Neural-network predictions for possibly hypothetical materials.

| Compound | Symmetry | System | Functional | Energy required to interchange two atoms on nearby lattice sites [eV] |
|---|---|---|---|---|
| BaRu2O6 | P-31m, trigonal | Ru and Ba on each other's sites, charge: 0 | ML-r2SCAN meta-GGA | 6.95 |
| CuGaGeS4 | I-4, tetragonal | Ga and Ge on each other's sites, charge: 0 | ML-r²SCAN+rVV10 | 0.56 |
| Ba5Ir2 | C2/c, monoclinic | Ir and Ba on each other's sites, charge: 0 | ML-r2SCAN meta-GGA | 4.08 |
| ScNi2Si2 | I4/mmm, tetragonal | Si and Ni on each other's sites, charge: 0 | ML-r2SCAN meta-GGA | 1.92 |
| Si4PdPt7 | Pnma, orthorhombic | Si and Pt on each other's sites, charge: 0 | ML-r2SCAN meta-GGA | 1.82 |
| Ag2MnSc | Fm-3m, cubic | Sc and Mn on each other's sites, charge: 0 | ML-r2SCAN meta-GGA | 0.14 |
| LaThNiN | P-31m, trigonal | La and Ni on each other's sites, charge: 0 | ML-r2SCAN meta-GGA | 4.11 |
| Na6UO6 | R-3m, rhombohedral | Na and U on each other's sites, charge: 0 | ML-r2SCAN meta-GGA | 4.60 |
| BePt4S5 | P42/m, tetragonal | Be and S on each other's sites, charge: 0 | ML-r2SCAN meta-GGA | 4.18 |
| ordered Sr0.5Ca0.5Al2O4 | Imm2, orthorhombic | Al and Ca on each other's sites, charge: 0 | ML-r2SCAN meta-GGA | 3.63 |
| ordered In0.25Al0.75As | P-43m, cubic | Al and In on each other's sites, charge: 0 | ML-r2SCAN meta-GGA | -0.10 |
| ordered Ba0.5Sr0.5Sn2 | P2/m, monoclinic | Sr and Sn on each other's sites, charge: 0 | ML-r2SCAN meta-GGA | 1.89 |